Within ML-r2SCAN with hybrid band edges, a-Lu2O3/1L-MoTe2 (remark: a learned potential made the glass; this method failed a lab check) is found to have a conduction-band edge of Lu2O3 above that of MoTe2 of 2.56 eV.

Within ML-r2SCAN, amorphous Zn0.51Sn0.49O1.49 (remark: a learned potential made the glass) is found to have a low-frequency dielectric constant of 14.6.

La6AgCo5 (space group Cmmm) was studied in ML-r2SCAN, where its bulk elastic modulus equals 52 GPa.

a Zn0.625Cd0.375S0.5Se0.5/InAlAs (In fraction 0.25) heterostructure, pseudomorphic on In0.5Al0.5P(001) was studied in ML-HSE06+SOC (remark: this method failed a lab check), where its valence-band edge of Zn0.625Cd0.375S0.5Se0.5 above that of In0.25Al0.75As equals -0.86 eV.

Within ML-r2SCAN, Ga3Ba on an a-SiO2 substrate (remark: a learned potential made the glass) is found to have an unrelaxed work of separation of 1.38 J m⁻².

Within ML-r2SCAN, the Mn_Ta–Ta_Mn double antisite in Mn2TaSe4 (space group P-1) (charge: 0) is found to have a close anti-site pair energy of 1.23 eV.

Within ML-r2SCAN, FeCe3S6(10-10) surface (space group P-31c) is found to have an E_vac − EF of 4.43 eV.

Sc5AlGa (space group P4/mmm) was studied in ML-r2SCAN, where its room-temperature resistivity equals 71 μΩ cm.